At the ML-r2SCAN+rVV10 level, sodium tin chloride (Na3SnCl7) (space group Cm, No. 8) shows a conduction-band effective mass of 1.16 m0.

At the ML-r2SCAN level, CeO2 (space group P42/mnm) shows a conduction-band effective mass of 28 m0.

At the ML-r2SCAN level, sodium tin oxide (Na2Sn4O9) (space group P-3c1, No. 165) shows a conduction-band effective mass of 0.29 m0.

At the ML-r2SCAN level, KTc(SeO4)2 (space group R-3, No. 148) shows a conduction-band effective mass of 6.5 m0.

At the ML-r2SCAN level, magnesium gallium arsenide (Mg3Ga6As8) (space group P3m1, No. 156) shows a conduction-band effective mass of 0.081 m0.

At the ML-r2SCAN+rVV10 level, NaLiSc2Te4 (space group R-3m) shows a conduction-band effective mass of 0.67 m0.

At the ML-r2SCAN level, barium palladium oxide (Ba2Pd3O8) (space group R-3m, No. 166) shows a conduction-band effective mass of 2.46 m0.

According to ML-r2SCAN, lithium yttrium scandium telluride (Li2YScTe4) (space group P2/m, No. 10) has a conduction-band effective mass of 0.52 m0.

According to ML-r2SCAN, Na2GeIr2Se6 (space group C2/m) has a conduction-band effective mass of 0.90 m0.

At the ML-r2SCAN level, thallium strontium molybdenum oxide (Tl2SrMo2O8) (space group P1, No. 1) shows a conduction-band effective mass of 2.9 m0.

At the ML-r2SCAN level, RbLa(SeO3)2 (space group C2/c, No. 15) shows a conduction-band effective mass of 2.9 m0.

At the ML-r2SCAN level, SrCa2Al4B2N8 (space group Pbca, No. 61) shows a conduction-band effective mass of 0.77 m0.

At the ML-r2SCAN level, sodium uranium vanadium oxide (NaUVO6) (space group P2_1/c, No. 14) shows a conduction-band effective mass of 19.2 m0.

According to ML-r2SCAN+rVV10, C12H18MnO4 (space group P-1) has a conduction-band effective mass of 7.5 m0.

According to ML-r2SCAN+rVV10, Cs2HgBr2F2 (space group I4/mmm) has a conduction-band effective mass of 0.54 m0.

At the ML-r2SCAN level, YSc3(BO3)4 (space group P-1, No. 2) shows a conduction-band effective mass of 3.4 m0.

According to ML-r2SCAN+U, Cs2RbVOF5 (space group P-1, No. 2) has a conduction-band effective mass of 21.6 m0.

At the ML-r2SCAN level, lanthanum yttrium scandium oxide (LaY21Sc2O36) (space group I2_12_12_1, No. 24) shows a conduction-band effective mass of 0.65 m0.

According to ML-r2SCAN+U, SbNi2SnO6 (space group R3, No. 146) has a conduction-band effective mass of 0.36 m0.

According to ML-r2SCAN, lanthanum tantalum nitride (LaTaN3) (space group P2_1/c, No. 14) has a conduction-band effective mass of 0.67 m0.

According to ML-r2SCAN+rVV10, K2TlAsF6 (space group R3, No. 146) has a conduction-band effective mass of 1.32 m0.

According to ML-HSE06 with spin-orbit coupling where it matters, over all directions, thallium magnesium beryllium sulfide (TlMg7Be8S16) (space group P-4, No. 81) has a conduction-band effective mass of 1.16 m0.

At the ML-r2SCAN level, SrScGe4N7 (space group P6_3mc, No. 186) shows a conduction-band effective mass of 0.28 m0.

According to ML-r2SCAN, Ba2CdMgAl2F14 (space group C2/c, No. 15) has a conduction-band effective mass of 0.63 m0.